Machine-learning estimates, not calculations

formula & functional & remark & W$_{sep}$ [J m-2] \\
\hline
SrSnO$_{3}$(001) (orthorhombic perovskite type)/Tl(0001) interface & surrogate r2SCAN+rVV10 & this method failed a lab check: a work of adhesion's change between two substrates & 0.89 \\
Sb$_{2}$S$_{3}$(100) on a CaHCl(001) substrate & surrogate r2SCAN+rVV10 & - & 0.23 \\
P4/mmm FePt(101) on P63mc BeO(10-10) & surrogate r2SCAN+rVV10 & this method failed a lab check: work of separation & 0.73 \\
SrTiO$_{3}$(110) on a SrN$_{2}$O$_{6}$(110) substrate & surrogate r2SCAN+rVV10 & - & 0.68 \\
Fm-3m Rh2P(111) on P42/mnm IrO2(101) & surrogate r2SCAN+rVV10 & - & 2.18 \\
Nb$_{3}$Se$_{4}$(11$\bar{2}$0) on a PdSi(101) substrate & surrogate r2SCAN+rVV10 & - & 0.96 \\
Ti$_{3}$AlC(100) on a SiC$_{2}$N$_{4}$(100) substrate & surrogate r2SCAN+rVV10 & this method failed a lab check: work of separation & 2.18 \\
TiAl(101) on In2O3(01−12) (corundum structure) & surrogate r2SCAN+rVV10 & this method failed a lab check: a work of adhesion's change between two substrates & 3.21 \\